Output of a DFT surrogate for known or invented materials.

When RbLi₆C₄Al₈O₂₄ (space group Pmm2, #25) is calculated with ML-r2SCAN, the Young's modulus is 150 GPa. When Ga₂₁Ni₇Ge₉ (space group Amm2, #38) is calculated with ML-r2SCAN, the specific heat at constant volume at 298 K is 0.34 J/(g K). We ran ML-HSEsol on Ba₂SbTaO₆ (space group R3̄, #148) and found that its estimated minimum direct energy gap is 3.0 eV. We ran ML-r2SCAN+rVV10 on a neutral Te vacancy in ZnSTeO6 (space group P21212) (Te-rich) and found that its change in net magnetic moment is 1.1 Bohr magnetons. When Ra₂TeO₅ (space group C2/c, #15) is calculated with ML-r2SCAN, the estimated volumetric deformation potential of the energy gap is -5.2 eV. When Va_In⁰ in Sr₃Ag₄In₇ (space group C2/m, #12) is calculated with ML-r2SCAN, the total magnetic moment difference (cell with one vacancy minus perfect cell) is 0.00 Bohr magnetons. When Ca₁₅La₅Mn₁₂ (space group P1̄, #2) is calculated with ML-r2SCAN, the largest local spin moment inside an integration sphere is 3.8 Bohr magnetons. When the Fm3̄m PbSe(110)/Im3̄m W(110) interface, coincidence cell 3 is calculated with ML-r2SCAN+rVV10, the shortest interfacial contact distance is 2.6 Å. We ran ML-r2SCAN+U and HSE06 on LaSrMnSnO6 (space group Pc) and found that its electronic polarizability αe is 17 Å³ per formula unit. When K₂La₃Mg₃AgAs₆ (space group Pmmm, #47) is calculated with ML-r2SCAN shifted to the HSE06 gap, the direct absorption onset at α = 10 μm⁻¹ is 2.2 eV. We ran ML-r2SCAN on HfTiCuPd13Au15 (space group P1) and found that its ρλ is 18 ×10⁻¹⁶ Ω m². We ran ML-r2SCAN + spin-orbit coupling on MnRhVO₆ (space group C2, #5) and found that its VB spin splitting is 4.8 meV. When Ag₂YIO₆ (space group R3, #146) is calculated with ML-HSE06, the estimated energy gap including spin-orbit interaction is 2.3 eV. When HfSc₄N₅ (space group I4/m, #87) is calculated with ML-r2SCAN, the interband ε2 averaged over 800–2500 nm is 2. When Sr2RuB18H18Br6 (space group P-1) is calculated with ML-HSE06, the estimated energy gap including spin-orbit interaction is 3.3 eV. We ran ML-r2SCAN+rVV10 on AsH4MnO4 (space group I41/a) and found that its estimated change in the smallest direct energy gap per unit volumetric strain is 0.9 eV. When Sr₂IrPdN (space group P4/mmm, #123) is calculated with ML-r2SCAN, the ε2 at 2 eV excluding the intraband (Drude) term is 11. We ran ML-r2SCAN+rVV10 on Mg4TaMnBi2Te6 (space group I-4m2) and found that its ρλ is 100 ×10⁻¹⁶ Ω m². When K7Mo3O13 (space group I-43d) is calculated with ML-HSE06, the birefringence is 0.00. We ran ML-r2SCAN on Cu₂SnTe₃ (space group P3̄m1, #164) and found that its DOS at EF is 0.43 per eV per atom. When the C2/m NbSb₂(101̄)/I4/mmm Ba₂ZrS₄(001) interface is calculated with ML-r2SCAN+rVV10, the shortest interfacial contact distance is 2.7 Å. We ran ML-r2SCAN on Cs3ZrZnCuAu2 (space group R3m) and found that its ε2 at 1 eV excluding the intraband (Drude) term is 16. We ran ML-r2SCAN+U shifted to the HSE06 gap on Ni₃VO₅ (space group Cm, #8) and found that its optical constant n at 589 nm is 2.6. We ran ML-r2SCAN on Li₂Ba₂O (space group P6₃/mmc, #194) and found that its Young's modulus is 18 GPa.